Ba2Au3IrMg4 (P-4m2) by ML-r²SCAN => first (lowest) plasmon energy 9 eV
Al₃Rh₄MgLa₂ (P-4m2) by ML-r²SCAN => first (lowest) plasmon energy 13 eV
W₄GeN₂ (Cmcm) by ML-r²SCAN => first (lowest) plasmon energy 22 eV
Ir₃NbBa₂ (Cmcm) by ML-r2SCAN+rVV10 => first (lowest) plasmon energy 11 eV
Pt₄LiY₂As₃ (P2₁/c) by ML-r²SCAN => first (lowest) plasmon energy 16 eV
V₃TiC₄ (Pm-3m) by ML-r²SCAN => first (lowest) plasmon energy 14 eV
RuLa₃Ba (Pm-3m) by ML-r²SCAN => first (lowest) plasmon energy 9 eV
Sc₄Ni₄Y₃ (Immm) by ML-r²SCAN => first (lowest) plasmon energy 13 eV